Estimated by a model fitted to DFT

compound & functional & remark & work of interfacial separation [J m-2] \\
\hline
film of nickel(111) on tungsten carbide (10$\bar{1}$1) & estimated r²SCAN+rVV10 & - & 4.48 \\
film of BaPd(010) on manganese antimonide (10$\bar{1}$0) & estimated r²SCAN+rVV10 & - & 1.23 \\
I4/mcm Mo5Ge3(101) on I4/mmm Pa(101) & estimated r²SCAN+rVV10 & - & 4.1 \\
film of tantalum pentoxide (100) on magnesium silicon nitride (010) & estimated r²SCAN+rVV10 & - & 2.69 \\
film of copper monotelluride (001) on PdCoO$_{2}$(0001) & estimated r²SCAN+rVV10 & - & 2.35 \\
film of SrPd$_{5}$(10$\bar{1}$0) on SrZnF$_{4}$(001) & estimated r²SCAN+rVV10 & this method failed a lab check: work of separation & 0.8 \\
film of Sc$_{5}$Ge$_{3}$(0001) on ThNi$_{2}$(0001) & estimated r²SCAN+rVV10 & - & 3.6 \\
Pm-3n Nb3Sn(110) on Pm-3m ScPt(110) & estimated r²SCAN+rVV10 & - & 3.36 \\
film of Cu$_{2}$SiSe$_{3}$(010) on calcium fluoride (110) & estimated r²SCAN+rVV10 & - & 0.89 \\
film of tin diselenide (0001) on RbErS$_{2}$(0001) & estimated r²SCAN+rVV10 & - & 0.38 \\
film of trinickel diselenide (01$\bar{1}$2) on YbHg(110) & estimated r²SCAN+rVV10 & - & 1.85 \\
film of niobium phosphide (101) on lithium sulfide (111) & estimated r²SCAN+rVV10 & this method failed a lab check: work of separation & 0.49 \\